These calculated values have been blurred a little, so none is exact.

Result for AlSb(110) (F-43m) on top of Gd₃NbO₇(100) (Cmcm) (remark: 4f levels left out), approximate r²SCAN+rVV10 with HSE06 band edges level, hole barrier from AlSb into Gd₃NbO₇: about 3.8 eV.
Checked the approximate r²SCAN energy of segregation from the silicon interior to the interface for bismuth substituted for germanium or silicon at the interface of Ge grown on Si(001) (1.69×10¹⁴ per cm²) and got 0.11 eV.
The approximate HSE06 data give the (+/0) defect level above the top of the valence band for a C-for-N substitution paired with an O-on-N antisite in sinoite (Si₂N₂O) (remark: C_N–O_N(0) has rearranged away from the named sites) as about 1.2 eV.
Approximate HSE06 predicts the band offset shift (Si₀.₅Ge₀.₅ − Si) for a substitutional C impurity (Ge or Si site) at the Si₀.₅Ge₀.₅-on-Si(001) interface (1.69×10¹⁴ per cm²) (remark: the alloy is an ordered stand-in) to be 0.00 eV.
Our approximate HSE06 estimate of the association energy (neutral defects, positive if bound) for a S-for-As substitution paired with a Si-for-In substitution in CuAu-I ordered InGaAs₂ (an ordered alloy) is about -0.51 eV.
Within approximate r²SCAN, the per-defect segregation energy for a Σ17(530) grain boundary in Cu (structure 2) with O at interstitial site 1 comes to -1.2 eV.
The approximate r²SCAN energy of segregation from the silicon interior to the interface for In in place of Ge or Si at the interface of Si0.5Ge0.5 on Si(110) (1.19×10¹⁴ per cm²) (remark: the alloy is an ordered stand-in) is -0.20 eV.
Going by approximate r²SCAN with HSE06 band edges, the hole Schottky barrier for c-BN(110) covered by WGe₂ (remark: this method failed its lab check) should be 2.7 eV.
Approximate r²SCAN predicts the E_rel (replacing Ga, GaAs atomic layer 3, ref. main interface site) for B in place of Al or Ga at the interface of Al0.25Ga0.75As on GaAs(001) (1.56×10¹⁴ per cm²) to be -0.04 eV.
For reference, the approximate HSE06 association energy (neutral defects, positive if bound) for a substitutional Pt impurity paired with the Na interstitial in Si is about 1.09 eV.
For the work per unit area to separate the interface without relaxation of a crystalline W₃VN₄/amorphous ZrO₂ stack, with 2 interfacial O atoms per nm² (remark: a learned potential made the glass), approximate r²SCAN yields about 3.48 J/m2.
The approximate HSE06 functional places the association energy (EF at the VBM, positive if bound) for a B-for-Ga substitution paired with the H interstitial in GaAs at about 0.41 eV.
This section concerns a Mg-for-Hf substitution paired with a Ta-for-Hf substitution in monoclinic HfZrO₄ (Pc, an ordered alloy) (remark: the host may rearrange around Mg_Hf–Ta_Hf(+1)), whose donor ionization energy (+/0) in approximate HSE06 is 4.28 eV.
Evaluating the hole barrier from In₂Se₃-oct into Bi₂Te₃ for the Bi₂Te₃/In2Se3-oct vdW heterojunction (remark: this method failed a lab check: barrier for holes) with approximate r²SCAN+rVV10 with HSE06 band edges gives -0.89 eV.
For a NbW/amorphous SiO₂ stack (remark: a learned potential made the glass), the approximate r²SCAN work per unit area to separate the interface without relaxation is about 2.25 J/m2.
Density functional theory with approximate r²SCAN puts the ΔE_seg (In₀.₅Ga₀.₅P bulk → interface) for N in place of As or P at the interface of In0.5Ga0.5P on GaAs(001) (0.78×10¹⁴ per cm²) at about -0.03 eV.
